crystal, space group, case, theory, remark, result
amorphous Zr54Ti46 oxide, -, -, ML-r2SCAN+rVV10, a learned potential made the glass, Young modulus 133 GPa
V2Ta2C3, C2/m, (31-1) surface, ML-RPBE, -, N adsorption energy (RPBE) -1.58 eV